Surrogate-model predictions

{"compound": "C2/m NbSb2(001) on Fm-3m Ag(111)", "method": "ML-estimated r2SCAN+rVV10", "work of separation [J/m²]": 1.99}
{"compound": "Fm-3m Pt(111)/I41/amd SrCu2O2(100) stack", "method": "ML-estimated r2SCAN+rVV10", "remark": "this method failed a lab check: work of separation", "work of separation [J/m²]": 1.83}
{"compound": "I41/amd Sn(100) on F-43m BP(110)", "method": "ML-estimated r2SCAN+rVV10", "remark": "this method failed a lab check: work of separation", "work of separation [J/m²]": 1.32}
{"compound": "CuZn(110) on top of Sr-terminated SrZrO3(101)", "method": "ML-estimated r2SCAN+rVV10", "remark": "this method failed a lab check: a work of adhesion's change between two substrates", "work of separation [J/m²]": 1.08}
{"compound": "Pnma Ni2Ge(001) on R-3m Sr2NBr(0001)", "method": "ML-estimated r2SCAN+rVV10", "remark": "this method failed a lab check: work of separation", "work of separation [J/m²]": 0.76}
{"compound": "I4mm Pb2ZrTiO6(110) [perovskite (100)]/P63/mmc InGaO3(11-20) stack", "method": "ML-estimated r2SCAN+rVV10", "work of separation [J/m²]": 2.1}
{"compound": "Cmc21 WP2(010)/P63/m Nb3S4(10-10) stack", "method": "ML-estimated r2SCAN+rVV10", "work of separation [J/m²]": 1.57}
{"compound": "F-43m NbFeSb(110)/C2/m BiSe2(100) stack", "method": "ML-estimated r2SCAN+rVV10", "work of separation [J/m²]": 2.58}